Machine-learning estimates, not calculations

According to surrogate r2SCAN+rVV10, P63/mmc Tb(0001) on P-3m1 Pr2O3(01-11) (remark: this method failed a lab check: work of separation) has a work of separation of 1.8 J/m².
According to surrogate r2SCAN+rVV10, I-4 ZnGa2S4(100) on R-3m CdCN2(01-12) has a work of separation of 0.4 J/m².